Machine-learned estimates follow: all values approximate what the named method would give, and none is a calculation or measurement. Some random noise has been added.

With the surrogate DFT-HSE06 functional, the pairing energy (neutral defects, positive if bound) for Sb on Ge's site next to interstitial S in rutile GeO2 (P42/mnm) works out to 1.58 eV.
When Ba on Ga's site next to interstitial Sc in β-Ga2O3 (C2/m) is treated with surrogate DFT-HSE06, the pair binding energy (positive = bound) for neutral defects is about 4.64 eV.
For the neutral binding energy (referenced to the two isolated neutral defects, positive if pairing is favoured) of WS2 monolayer containing substitutional carbon on the W site and a single boron adatom as nearest neighbours, surrogate DFT-HSE06 yields 5.6 eV.
Checked the surrogate DFT-HSE06 binding energy Eb (neutral pair from neutral constituents, > 0 is attractive) for interstitial manganese neighboring sulfur at the arsenic position in CuAu-I ordered In0.5Ga0.5As (P-4m2, no. 115, an ordered alloy) and got 0.7 eV.
In this work, the binding energy for neutral pair from neutral constituents (energy cost of separating the pair) for the Zn_{i}–As_{O} complex in alpha-aluminium oxide at the surrogate DFT-HSE06 level is 4.60 eV.
According to surrogate DFT-HSE06, the binding energy (positive if they attract) (between neutral defects) for a defect pair of Pd replacing Ti and S replacing O in tetragonal O3SrTi (I4/mcm) equals 1.3 eV.
The surrogate DFT-HSE06 result for the association energy (energy released on pairing, with all species neutral) of the first-neighbour pair formed by an added gold atom on top of the layer and an added boron atom on top of the layer in MoTe2 monolayer is 1.0 eV.
Surrogate DFT-HSE06 binding energy of the complex for neutral pair from neutral constituents (> 0 is attractive) for a pair made of a chlorine-for-arsenic substitution and a native aluminum interstitial in zinc blende aluminium arsenide (F-43m, No. 216): 0.6 eV.
For H replacing O paired with Ag at an interstitial site in alpha-quartz silica (P3221), the binding energy of the complex for neutral defects (positive = bound) at the surrogate DFT-HSE06 level of theory is 2.8 eV.
For the sodium adatom adjacent to one titanium atom in place of a host W atom in WS2 monolayer, surrogate DFT-HSE06 gives the pair binding energy (neutral charge states, negative if unbound) as 2.1 eV.
